Predictions of a model fitted to DFT for materials that may not exist.

compound  space group  case  theory  surface energy γ [J m-2]
Ta4SiC2P (20-21)  P-6m2  -  ML-DFT (r2SCAN)  2.08
Cu16In7VO32  C2  (11-1) surface  ML-DFT (r2SCAN)  1.12
Ta2V3Ru  P63/mmc  (20-21) surface  ML-DFT (r2SCAN)  3.19
SrScO (111)  P4/nmm  -  ML-r²SCAN+rVV10  0.70
ordered Pd2OBr0.25Cl1.75 (001)  Pmm2  -  ML-DFT (r2SCAN)  0.20
Li2MgGa (100)  P-43m  -  ML-DFT (r2SCAN)  0.84
Rh5AsSb (102)  P4/mmm  -  ML-DFT (r2SCAN)  1.58
AgMg2InS4  Pmn21  (110) surface  ML-DFT (r2SCAN)  0.47
Al2Zn2HgTe3Se3 (112)  P1  -  ML-r²SCAN+rVV10  0.49
ThZrC2 (110)  P41  -  ML-DFT (r2SCAN)  1.20
BaMn2Si2O7 (111)  C2/c  -  ML-r²SCAN+U  0.86
Sr2Sn (20-1)  C2/m  -  ML-DFT (r2SCAN)  0.45